# Approximate values from a learned model for possibly hypothetical materials (not calculations)

We ran ML-r2SCAN meta-GGA on V₄As₃ on an aluminum arsenide (110) substrate and found that its interface energy E_int is 1.3 J/m^2.
We ran ML-r2SCAN meta-GGA on the (110) facet of L21 ScCo₂Ge and found that its surface energy per unit area is 1.7 J/m^2.
We ran ML-r2SCAN+rVV10 with HSE06 band edges on a strontium metatantalate (100)/indium phosphide (111)B stack, coincidence cell 2 and found that its band offset VBM(film) − VBM(substrate) is -3.6 eV.
We ran ML-HSE06 hybrid DFT on monoclinic cesium strontium yttrium arsenide CsSr₄YAs₄ (P2₁/c, #14) and found that its high-frequency dielectric constant is 6.0.
When CdAl2SnP4 (Pc) is calculated with ML-r2SCAN+rVV10, the lattice contribution to the thermal conductivity at 300 K (directional average, single isotope per element, r2SCAN + BTE) is 18 W/mK.
When non-crystalline Hf-Nb-Si-O (cation ratio Hf:Nb:Si = 50:32:18) is calculated with ML-r2SCAN+rVV10 (remark: a learned potential made the glass), the formation energy relative to the pure elements is -3.3 eV atom⁻¹.
We ran ML-r2SCAN+rVV10 on Pnma LaGaO3(110) on Ibam Ba2CdAs2(110) (remark: this method failed a lab check) and found that its work of separation per unit area is 1.0 J/m^2.
When non-crystalline Zn-W-Ga-O (cation ratio Zn:W:Ga = 64:21:15) is calculated with ML-r2SCAN+rVV10 (remark: a learned potential made the glass), the Young modulus is 70 GPa.
We ran ML-HSE06, on the structure from r2SCAN on tetragonal HfGeO₄ (hafnium germanate) (I4₁/amd, #141) and found that its ε∞ (HSE06) is 3.7.
We ran ML-r2SCAN meta-GGA on a-Ni-B (14 at.% B, balance Ni) (remark: a learned potential made the glass; the modulus is about 15% above a fully relaxed glass's) and found that its Young modulus is 127 GPa.
We ran ML-r2SCAN+rVV10 on triclinic C₁₁H₁₀N₂O₄ (P1̄, #2) and found that its hole effective mass mh* is 8 m_0.
We ran ML-r2SCAN+rVV10 on a Ba₂HfS₄ (001)/cadmium metaarsenate (101̄2) stack (remark: this method failed a lab check) and found that its work of separation per unit area is 1.0 J/m^2.
We ran ML-r2SCAN meta-GGA on amorphous Ge35Co32Zn18In15 oxide (remark: a learned potential made the glass) and found that its zero-frequency dielectric constant is 11.
When Hf3Zr3BeB10C (R3m) is calculated with ML-r2SCAN meta-GGA, the ρ(300 K) is 8 uOhm cm.
We ran ML-r2SCAN+rVV10 on the silver (111)/WC-ended ditungsten carbide (110) interface (remark: this method failed a lab check) and found that its interface separation energy is 2.4 J/m^2.
We ran ML-r2SCAN+rVV10 on the (011̄8) facet of rhombohedral calcium lead selenide Ca₃Pb₄Se₇ (R3̄m, #166) and found that its ionisation energy is 4.6 eV.